Values estimated by a neural network for real and hypothetical materials.

With ML-r²SCAN, we obtain for silver yttrium iridium oxide (Ag2Y2IrO6) [R-3m] a relative change in magnetic moment per unit volumetric strain, (dM/M)/(dV/V) of 0.15.

With ML-r²SCAN, we obtain for intermetallic Cr5Pt [Cmmm] a relative change in magnetic moment per unit volumetric strain, (dM/M)/(dV/V) of 1.25.

With ML-r²SCAN, we obtain for intermetallic Fe4Mn2Pt3 [C2/m] a relative change in magnetic moment per unit volumetric strain, (dM/M)/(dV/V) of 0.50.

With ML-r2SCAN+U, we obtain for Ni2(SO4)3 [C2/c] a relative change in magnetic moment per unit volumetric strain, (dM/M)/(dV/V) of 0.33.

With ML-r²SCAN, we obtain for intermetallic NiMoPt2 [Pmmm] a relative change in magnetic moment per unit volumetric strain, (dM/M)/(dV/V) of 6.89.

Calculations on molybdenum iron palladium carbide (Mo2FePdC) [P4/mmm] with ML-r²SCAN yield a relative change in magnetic moment per unit volumetric strain, (dM/M)/(dV/V) of 1.32.

With ML-r²SCAN, we obtain for intermetallic ScV2Zn3 [P4/mmm] a relative change in magnetic moment per unit volumetric strain, (dM/M)/(dV/V) of 1.86.

With ML-r2SCAN+rVV10, we obtain for barium silver chromium telluride (BaAgCrTe3) [P21/m] a relative change in magnetic moment per unit volumetric strain, (dM/M)/(dV/V) of 0.35.

With ML-r²SCAN, we obtain for Ta3Ru3Ge2Si [P-62m] a relative change in magnetic moment per unit volumetric strain, (dM/M)/(dV/V) of 4.83.

With ML-r²SCAN, we obtain for Hf2Ir3Te2 [R3m] a relative change in magnetic moment per unit volumetric strain, (dM/M)/(dV/V) of 1.11.

Calculations on scandium nickel boride (ScNiB4) [R-3c] with ML-r²SCAN yield a relative change in magnetic moment per unit volumetric strain, (dM/M)/(dV/V) of 3.89.

Calculations on intermetallic Gd3Au3Sn4 [I-43d] with ML-r2SCAN+rVV10 yield a relative change in magnetic moment per unit volumetric strain, (dM/M)/(dV/V) of 0.02.

With ML-r²SCAN, we obtain for intermetallic SrLa2Ni9 [R-3m] a relative change in magnetic moment per unit volumetric strain, (dM/M)/(dV/V) of 2.56.

With ML-r²SCAN, we obtain for strontium vanadium ruthenium oxide (Sr2VRuO6) [R-3] a relative change in magnetic moment per unit volumetric strain, (dM/M)/(dV/V) of 0.39.

With ML-r²SCAN, we obtain for intermetallic CaVNiNa2 [I-4m2] a relative change in magnetic moment per unit volumetric strain, (dM/M)/(dV/V) of 0.70.

Calculations on Sr3Cu3Cl2F28 [P1] with ML-r²SCAN yield a relative change in magnetic moment per unit volumetric strain, (dM/M)/(dV/V) of -0.04.

With ML-r²SCAN, we obtain for CaHf7Ni7SnIr15 [P1] a relative change in magnetic moment per unit volumetric strain, (dM/M)/(dV/V) of 4.68.

With ML-r²SCAN, we obtain for intermetallic Co3ZnGa2 [P4/mmm] a relative change in magnetic moment per unit volumetric strain, (dM/M)/(dV/V) of 4.16.

With ML-r2SCAN+U, we obtain for MnTi5O12 [C2] a relative change in magnetic moment per unit volumetric strain, (dM/M)/(dV/V) of 0.41.

Calculations on cerium manganese boride (CeMnB) [Pnma] with ML-r²SCAN yield a relative change in magnetic moment per unit volumetric strain, (dM/M)/(dV/V) of 1.58.

Calculations on sodium ruthenium fluoride (NaRuF5) [C2/c] with ML-r²SCAN yield a relative change in magnetic moment per unit volumetric strain, (dM/M)/(dV/V) of 0.05.

With ML-r²SCAN, we obtain for intermetallic MnCu4Ga5 [P4/mmm] a relative change in magnetic moment per unit volumetric strain, (dM/M)/(dV/V) of 1.05.

With ML-r²SCAN, we obtain for CeY6Sn5IrAu [P2/m] a relative change in magnetic moment per unit volumetric strain, (dM/M)/(dV/V) of 0.66.

Calculations on Y5Ir4Au [P4/mmm] with ML-r²SCAN yield a relative change in magnetic moment per unit volumetric strain, (dM/M)/(dV/V) of 4.89.